Estimated by a model fitted to DFT

[estimated r2SCAN+rVV10] Ta(110) deposited on ScRh₃(100): work of separation per unit area = 6.33 J/m²